| crystal | symmetry | theory | mean electron effective mass [electron masses] |
|---|---|---|---|
| monoclinic AcSb$_{15}$O$_{24}$ | Pm, monoclinic | ML-r2SCAN, without spin-orbit coupling, over all directions | 1.5 |